compound & space group & functional & formation energy with SOC [eV atom⁻¹] \\
\hline
tetragonal CuSc$_{2}$Zr$_{4}$Ge$_{7}$ & P4/nmm & ML-r2SCAN & -0.76 \\
Na2CaMgSb2 & P-4m2 & ML-r2SCAN+rVV10 & -0.80 \\
monoclinic BiGa$_{4}$Li & C2/m & ML-r2SCAN & -0.08 \\
cubic OsAcRb$_{2}$O$_{6}$ & Fm$\bar{3}$m & ML-r2SCAN & -2.10 \\
rhombohedral Au$_{4}$Pd$_{3}$Ni$_{2}$In$_{4}$Cs$_{2}$ & R3m & ML-r2SCAN & -0.30 \\
triclinic Cd$_{7}$VRb$_{9}$I$_{21}$Cl$_{6}$ & P$\bar{1}$ & ML-r2SCAN+U+rVV10 & -1.21 \\
monoclinic PuIn$_{2}$Cs$_{2}$S$_{6}$ & C2/m & ML-r2SCAN & -1.32 \\
tetragonal SnPd$_{12}$Ga$_{3}$ & P4/mmm & ML-r2SCAN & -0.43 \\